Properties predicted by machine learning for known or invented materials

When the SrHfₓTi₁₋ₓO₃ (x = 0.75)/YGaO₃ interface grown on AgNbO₃(001) is calculated with an ML model of a dielectric-dependent hybrid with spin–orbit coupling (remark: this method failed a lab check), the electron barrier from SrHf₀.₇₅Ti₀.₂₅O₃ into YGaO₃ is 1.0 eV.
We ran ML-r²SCAN+rVV10 on K6OSe2 (space group P-3m1) and found that its conduction-band effective mass is 0.4 mₑ.
When the (0001) surface of YOF (space group R-3m) is calculated with an ML model of the study of adsorption in HSE06+D4 (starting from r²SCAN's structures), the HSE06-D4 adsorption energy of H₂O is -0.6 eV.
When Pb₂ZnO(101̄0) surface (space group P6₃/mmc, hexagonal) is calculated with ML-r2SCAN, the electron work function is 3.8 eV.
When amorphous Si49Ga17Se34 is calculated with ML-r²SCAN+rVV10 (remark: a learned potential made the glass), the Young modulus is 61 GPa.
We ran ML-r2SCAN on La3AgAl2 (space group P4/mmm) and found that its Drude plasma frequency is 3.1 eV.
We ran ML-HSE06 on Cs₂ZnTiS₄ (space group Fddd, orthorhombic) and found that its predicted energy gap is 3.4 eV.
We ran ML-r2SCAN on the (0001) surface of ErFe2Ge2 (space group P-3m1) and found that its electron work function is 4.3 eV.
When LaErS₃ (space group P1, triclinic) is calculated with ML-r2SCAN, the modulus of elasticity in shear is 34 GPa.
When Li₄IrGa₂ (space group R3̄m, rhombohedral) is calculated with ML-r2SCAN, the incompressibility is 50 GPa.
When La₂AlFeW₂O₁₂ (space group C2/c, monoclinic) is calculated with ML-r²SCAN+U and HSE06, the total (electronic + ionic) dielectric constant is 22.
We ran ML-r²SCAN+rVV10 on CsPbHgBr₅ (space group C2/c, monoclinic) and found that its modulus of elasticity in shear is 4.8 GPa.
We ran ML-r²SCAN+rVV10 on Mg(0001)/rutile-structured MgF₂(100) (remark: this method failed a lab check) and found that its interface separation energy is 0.3 J/m2.
When ML SnS supported on TiN(100) is calculated with ML-r²SCAN+rVV10 with HSE06 band edges (remark: this method failed a lab check), the n-type Schottky barrier is 0.3 eV.
We ran ML-HSE06 with spin–orbit coupling on the In₀.₅Ga₀.₅As₀.₉₃₇₅Sb₀.₀₆₂₅/InP interface grown on In₀.₃₁₂₅Al₀.₆₈₇₅As(110) (remark: this method failed a lab check) and found that its electron barrier from In₀.₅Ga₀.₅As₀.₉₃₇₅Sb₀.₀₆₂₅ into InP is 0.3 eV.
We ran ML-r²SCAN with HSE06 band edges on a H interstitial in dysprosium oxide (Dy₂O₃) (space group C2/m, monoclinic) (growth conditions giving the lowest defect formation energy) (remark: further charges may be stable) and found that its formation energy (EF = Eg/2) is 1.1 eV.